interface between Rh and ZrO2 | ML-r²SCAN (remark: a learned potential made the glass; this method failed a lab check) | effective work function: 4.76 eV